A fitted model's guesses for real and hypothetical materials (not simulated directly):

* Im-3m Li(110) on Pm-3n Nb3Ge(100): ML-r2SCAN+rVV10 (remark: this method failed a lab check) work of separation per unit area 1.94 J m-2
* FeAl3Si2(001)/BaAl2Te4(100): ML-r2SCAN+rVV10 (remark: this method failed a lab check) work of separation per unit area 0.69 J m-2
* CuGaO2(01-12)/Sb2Te3(0001): ML-r2SCAN+rVV10 (remark: this method failed a lab check) work of separation per unit area 0.45 J m-2
* Fm-3m Tl2PtCl6(111) on Pm-3m YB6(111): ML-r2SCAN+rVV10 (remark: this method failed a lab check) work of separation per unit area 0.65 J m-2
* VB(010)/BAs(110), fit 3: ML-r2SCAN+rVV10 (remark: this method failed a lab check) work of separation per unit area 3.49 J m-2
* CuAlSe2(103)/Ta2O5(110): ML-r2SCAN+rVV10 (remark: this method failed a lab check) work of separation per unit area 1.10 J m-2
* TbAs(100)/GdNbO4(010): ML-r2SCAN+rVV10 (remark: this method failed a lab check) work of separation per unit area 0.83 J m-2
* ZrS(001)/Mo(100), fit 3: ML-r2SCAN+rVV10 (remark: this method failed a lab check) work of separation per unit area 2.63 J m-2
* NiSi(111)/CuS(0001), fit 2: ML-r2SCAN+rVV10 (remark: this method failed a lab check) work of separation per unit area 2.15 J m-2
* P4mm BaTiO3(100) on I41/amd Sn(110): ML-r2SCAN+rVV10 (remark: this method failed a lab check) work of separation per unit area 0.78 J m-2
* TaGe2(0001)/CuInS2(101): ML-r2SCAN+rVV10 (remark: this method failed a lab check) work of separation per unit area 1.41 J m-2
* GaAs(111)A/CrSb(10-10): ML-r2SCAN+rVV10 (remark: this method failed a lab check) work of separation per unit area 1.35 J m-2